{"formula": "SnV4O12", "sg": "P-1, #2", "case": "vanadium antisite on the O site, in the growth that favours it most", "xc": "ML-r2SCAN with HSE06 band edges", "remark": "further charges may be stable", "defect formation energy at the valence band maximum (q = +2) [eV]": -1.69}
{"formula": "InSiO", "sg": "R-3m, #166", "case": "In vacancy (V_In), in the growth that favours it most", "xc": "ML-r2SCAN+rVV10 with HSE06 band edges", "remark": "further charges may be stable", "defect formation energy at the valence band maximum (q = +2) [eV]": 2.66}
{"formula": "K5Li3Mo4O16", "sg": "P1, #1", "case": "K antisite on the Li site (K_Li), in the growth that favours it most", "xc": "ML-r2SCAN with HSE06 band edges", "remark": "further charges may be stable", "defect formation energy at the valence band maximum (q = +2) [eV]": -0.71}
{"formula": "Cd3S2Se", "sg": "Cc, #9", "case": "Cd vacancy (V_Cd), in the growth that favours it most", "xc": "ML-r2SCAN+rVV10 with HSE06 band edges", "remark": "further charges may be stable", "defect formation energy at the valence band maximum (q = +2) [eV]": 1.44}
{"formula": "lithium indium tungstate", "sg": "P2/c, #13", "case": "W antisite on the In site (W_In), in the growth that favours it most", "xc": "ML-r2SCAN with HSE06 band edges", "remark": "further charges may be stable", "defect formation energy at the valence band maximum (q = +2) [eV]": -5.42}
{"formula": "GaN", "sg": "F-43m", "case": "Rh on Ga's site, in the growth that favours it most", "xc": "ML-r2SCAN with HSE06 band edges", "remark": "further charges may be stable", "defect formation energy at the valence band maximum (q = +2) [eV]": 3.43}
{"formula": "Ca8B5N10I", "sg": "Imma", "case": "Ca vacancy, in the growth that favours it most", "xc": "ML-r2SCAN with HSE06 band edges", "remark": "further charges may be stable", "defect formation energy at the valence band maximum (q = +2) [eV]": 4.00}
{"formula": "Ga2GeSe", "sg": "I-42d, #122", "case": "Ga vacancy (V_Ga), in the growth that favours it most", "xc": "ML-r2SCAN with HSE06 band edges", "remark": "further charges may be stable", "defect formation energy at the valence band maximum (q = +2) [eV]": 2.39}